Machine-learning estimates, not calculations

* ZrSi₂ (001) on an YH₂ (111) substrate: surrogate r2SCAN+rVV10 work of separation per unit area 1.84 J/m²
* Fd-3m Fe3O4(110) on P21/m Nb2Se3(10-1): surrogate r2SCAN+rVV10 work of separation per unit area 0.76 J/m²
* Fm-3m PtSn2(110) on F-43m GaN(110): surrogate r2SCAN+rVV10 (remark: this method failed a lab check: work of separation) work of separation per unit area 1.49 J/m²
* Nb₃B₄ (001) on an YScO₃ (001) substrate: surrogate r2SCAN+rVV10 (remark: this method failed a lab check: work of separation) work of separation per unit area 2.51 J/m²
* AcH₂ (110) on a Ru₂Si (010) substrate: surrogate r2SCAN+rVV10 work of separation per unit area 1.88 J/m²
* P-6m2 LiPd(0001) on P-3m1 MgBe2N2(10-11): surrogate r2SCAN+rVV10 (remark: this method failed a lab check: work of separation) work of separation per unit area 1.1 J/m²
* C2/m AlNbO4(001) on Pnnm RuP2(101): surrogate r2SCAN+rVV10 work of separation per unit area 0.69 J/m²
* HgF₂ (110) on an Ag₂SiS₃ (001) substrate: surrogate r2SCAN+rVV10 work of separation per unit area 0.49 J/m²
* B₆O (0001) on a KErTe₂ (0001) substrate: surrogate r2SCAN+rVV10 work of separation per unit area 0.56 J/m²
* β-Co (111) on a Bi₄Te₃ (01-15) substrate: surrogate r2SCAN+rVV10 (remark: this method failed a lab check: work of separation) work of separation per unit area 1.75 J/m²
* CoPt (001) on a Ti₃AlN (100) substrate: surrogate r2SCAN+rVV10 work of separation per unit area 4.63 J/m²
* P-6m2 MoP(10-11) on I4/mmm TaNi2(112): surrogate r2SCAN+rVV10 work of separation per unit area 4.42 J/m²
* P63/mcm Mn5Ge3(10-10) on Pm-3m LaPb3(100): surrogate r2SCAN+rVV10 work of separation per unit area 1.68 J/m²
* ZnAl₂Se₄ (001) on a Sr₂ZnN₂ (001) substrate: surrogate r2SCAN+rVV10 work of separation per unit area 1.51 J/m²
* Nb₃Sn (111) on a Pt₂B (0001) substrate: surrogate r2SCAN+rVV10 work of separation per unit area 4.11 J/m²
* NiGe (001) on a TaO₂ (101) substrate: surrogate r2SCAN+rVV10 work of separation per unit area 1.62 J/m²
* Ta (110) on TiSi₂ (001) (C54 structure): surrogate r2SCAN+rVV10 (remark: this method has passed no lab check, and failed one on pairs that react) interface separation energy 4.71 J/m²